Estimates, from a fitted model

Datasheet — BaMgZnF$_6$
ML-estimated average atomic volume ........ 12.8 Å³